formula	symmetry	system	theory	remark	result
BaPd2S4	P21/m	C on S's site, in the growth that favours it most	ML-r²SCAN with HSE06 band edges	further charges may be stable	defect formation energy with EF halfway between the VBM and CBM 3.42 eV
barium yttrium tantalate	C2/m	-	ML-r2SCAN	-	hole effective mass 2.79 m_0